Estimates for ideal, clean interfaces

LaPd₃ (110) [Pm3̄m] on top of SrBi₂O₄ (100) [C2/m] / ML-estimated r2SCAN+rVV10 (remark: this method failed a lab check: work of separation) / work of separation: 1.2 J/m²